Estimated by a model fitted to DFT

We ran estimated r2SCAN+rVV10 on hexagonal NbSe₂ (0001) on top of tetragonal WSi₂ (101) and found that its work of interfacial separation is 1.07 J/m^2.
When hexagonal Cr₂AlC (0001) on top of cubic Mo (111) is calculated with estimated r2SCAN+rVV10, the work of interfacial separation is 4.62 J/m^2.
We ran estimated r2SCAN+rVV10 on cubic PrHg (110) on top of rhombohedral Sb (0001) and found that its work of interfacial separation is 1.27 J/m^2.
We ran estimated r2SCAN+rVV10 on R-3m PtCoO2(0001) on P63/mcm Hf5Al3N(10-10) and found that its work of interfacial separation is 6.35 J/m^2.